ML-r2SCAN predicts that Au solute in Ni at 450 K has a ΔG_seg (bulk → GB) of -0.62 eV.
ML-r2SCAN gives Zn solute in W at 550 K a ΔG_seg (bulk → GB) of -0.92 eV.
ML-r2SCAN predicts that S solute in Pt at 550 K has a ΔG_seg (bulk → GB) of -1.23 eV.
ML-r2SCAN predicts that Pd solute in Al at 900 K has a ΔG_seg (bulk → GB) of -0.36 eV.
ML-r2SCAN predicts that Li solute in Cu at 750 K has a ΔG_seg (bulk → GB) of -0.23 eV.
ML-r2SCAN gives Pb in Pt at 400 K a ΔG_seg (bulk → GB) of -0.62 eV.
ML-r2SCAN gives Br in Cu at 850 K a ΔG_seg (bulk → GB) of -1.10 eV.
ML-r2SCAN gives Ca solute in Al at 800 K a ΔG_seg (bulk → GB) of -1.06 eV.
ML-r2SCAN predicts that Au solute in Ta at 450 K has a ΔG_seg (bulk → GB) of -0.58 eV.
ML-r2SCAN gives Pt solute in Ti at 650 K a ΔG_seg (bulk → GB) of -0.42 eV.
ML-r2SCAN gives F solute in Ni at 650 K a ΔG_seg (bulk → GB) of -1.45 eV.
ML-r2SCAN predicts that Zn solute in Ni at 550 K has a ΔG_seg (bulk → GB) of -0.17 eV.
ML-r2SCAN gives Sr in Ag at 700 K a ΔG_seg (bulk → GB) of -0.87 eV.
ML-r2SCAN gives Mn solute in Al at 400 K a ΔG_seg (bulk → GB) of -0.10 eV.
ML-r2SCAN gives Ba in Mo at 500 K a ΔG_seg (bulk → GB) of -2.56 eV.
ML-r2SCAN predicts that Cu solute in Au at 600 K has a ΔG_seg (bulk → GB) of -0.15 eV.
ML-r2SCAN gives Hg in Ta at 600 K a ΔG_seg (bulk → GB) of -0.50 eV.
ML-r2SCAN predicts that C solute in Al at 700 K has a ΔG_seg (bulk → GB) of -0.46 eV.
ML-r2SCAN predicts that Zr solute in Ag at 500 K has a ΔG_seg (bulk → GB) of -0.16 eV.
ML-r2SCAN predicts that B solute in Mo at 650 K has a ΔG_seg (bulk → GB) of -2.94 eV.
ML-r2SCAN predicts that Rh solute in Ni at 700 K has a ΔG_seg (bulk → GB) of -0.25 eV.
ML-r2SCAN predicts that the Bi impurity in HCP Co at T = 800 K has a ΔG_seg (bulk → GB) of -0.95 eV.
ML-r2SCAN predicts that Sn solute in Ti at 550 K has a ΔG_seg (bulk → GB) of -0.23 eV.
ML-r2SCAN gives Tl solute in Pt at 650 K a ΔG_seg (bulk → GB) of -0.44 eV.
ML-r2SCAN gives Pd solute in Au at 900 K a ΔG_seg (bulk → GB) of -0.06 eV.
ML-r2SCAN predicts that Nb solute in Ru at 650 K has a ΔG_seg (bulk → GB) of -0.32 eV.
ML-r2SCAN gives Ba in Ag at 450 K a ΔG_seg (bulk → GB) of -1.43 eV.
ML-r2SCAN gives Cl solute in Ag at 800 K a ΔG_seg (bulk → GB) of -0.47 eV.
ML-r2SCAN gives Tc solute in Ag at 400 K a ΔG_seg (bulk → GB) of -0.04 eV.
ML-r2SCAN predicts that Nb in Al at 700 K has a ΔG_seg (bulk → GB) of -0.37 eV.
ML-r2SCAN predicts that Ba in Rh at 600 K has a ΔG_seg (bulk → GB) of -2.16 eV.
ML-r2SCAN gives Ta solute in W at 900 K a ΔG_seg (bulk → GB) of -0.19 eV.